We used a machine-learned model to estimate what the named method would give for every value below; these are not calculations or measurements. Some random noise has been added.

The ML-estimated HSE06 hybrid DFT functional places the binding energy (positive if they attract) (between neutral defects) for the Sc_i-Au_i complex in monoclinic HfO2 at 1.8 eV.
We report the ML-estimated HSE06 hybrid DFT binding energy of the complex for neutral pair from neutral constituents (positive if bound) for the Ni_{In}–B_{Ga} complex in CuAu-I ordered InGaAs2 (an ordered alloy) as -0.2 eV.
Evaluating the binding energy (positive if they attract) (between neutral defects) for Al in an interstitial position adjacent to Sn-site Ti in α-SnO (P4/nmm, tetragonal) with ML-estimated HSE06 hybrid DFT gives 0.06 eV.
The ML-estimated HSE06 hybrid DFT number for the pair binding energy (neutral charge states, negative if unbound) of the 1NN complex of one H atom in place of a host Se atom with the V_Mo defect in 1L-MoSe2 is 1.6 eV.
Density functional theory with ML-estimated HSE06 hybrid DFT puts the complex binding energy (energy cost of separating the pair) for neutral pair from neutral constituents for Bi on O's site next to Ga on Sn's site in rutile SnO2 (P42/mnm) at 3.0 eV.
As for the zinc–aluminum complex (Znᵢ–Al_{Sc}) in C-type scandium oxide, the complex binding energy (neutral pair from neutral constituents, isolated defects minus complex) with ML-estimated HSE06 hybrid DFT comes out at about 1.2 eV.
Modelling the Hf–Ge complex (HfSn–GeSn) in tetragonal stannous oxide with ML-estimated HSE06 hybrid DFT, one finds that the binding energy of the complex (neutral defects, positive = bound) is about 0.2 eV.
The ML-estimated HSE06 hybrid DFT functional places the binding energy (positive if they attract) (between neutral defects) for the Si–O complex (Si_Te–O_i) in cubic CdTe at 2.46 eV.
The short answer is that the ML-estimated HSE06 hybrid DFT complex binding energy (isolated defects minus complex) for neutral pair from neutral constituents for boron-site germanium next to boron-site iron in cubic boron arsenide is about 0.5 eV.
The value we adopt for the ML-estimated HSE06 hybrid DFT pair binding energy for neutral pair from neutral constituents (> 0 is attractive) of interstitial Fe next to interstitial Ta in HfO2 (Pca21) is 0.4 eV.
The ML-estimated HSE06 hybrid DFT binding energy (positive if they attract) (between neutral defects) for Sb_{S}-Br_{S} in molybdenite (MoS2) (P63/mmc) is about 1.0 eV.
In ML-estimated HSE06 hybrid DFT, the binding energy (positive if they attract) (between neutral defects) associated with a pair made of Ta at an interstitial site and C at an interstitial site (Ta_i–C_i) in monoclinic Ga2O3 is 2.2 eV.
